Estimates for ideal, clean interfaces

{"formula": "tetragonal MoSi2 (110)/413 MAX phase AlTi4N3 (0001)", "xc": "ML-predicted r²SCAN+rVV10", "interfacial work of separation [J m⁻²]": 5.05}
{"formula": "cubic YPt3 (100)/pyrochlore Ca2Nb2O7 (110)", "xc": "ML-predicted r²SCAN+rVV10", "remark": "this method failed a lab check: work of separation", "interfacial work of separation [J m⁻²]": 1.07}